Machine-learning estimates, not calculations

According to estimated r2SCAN+rVV10, A15 Nb₃Au(110) on top of B2 ThTe(110) has an interface separation energy of 2.6 J m⁻².
At the estimated r2SCAN+rVV10 level, body-centered cubic Mo(100) on top of defect chalcopyrite ZnIn₂Te₄(100) (remark: this method failed a lab check: work of separation) shows an interface separation energy of 2 J m⁻².
According to estimated r2SCAN+rVV10, t-ZrO₂(101) on top of trigonal CaCd₂P₂(0001) has an interface separation energy of 0.7 J m⁻².
At the estimated r2SCAN+rVV10 level, orthorhombic MoP₂(111) on top of tetragonal TaRu(111) shows an interface separation energy of 4.1 J m⁻².
At the estimated r2SCAN+rVV10 level, Im-3m Nb(100) on I4/mcm Ir3Si(001) shows an interface separation energy of 5.6 J m⁻².
According to estimated r2SCAN+rVV10, hexagonal Co(101̄1) on top of zircon-type HfSiO₄(100) (remark: this method failed a lab check: work of separation) has an interface separation energy of 1 J m⁻².
At the estimated r2SCAN+rVV10 level, Pm-3m Cu3Au(100) on Fm-3m MgS(100) (remark: this method failed a lab check: work of separation) shows an interface separation energy of 1.1 J m⁻².
According to estimated r2SCAN+rVV10, hexagonal BaAg₅(112̄1) on top of face-centered cubic Pt(111) has an interface separation energy of 2.9 J m⁻².